Neural-network predictions for real and hypothetical materials (not calculations).

When CaRe2O8 [P-3m1] is calculated with ML-r²SCAN + SOC, the SOC-induced conduction-band spin splitting is 0.0 meV.